Estimated by a model fitted to DFT

## Al2O3 [R-3c], diffusing Ta interstitials carrying total charge +3, corundum
surrogate r2SCAN results
migration barrier: 3.34 eV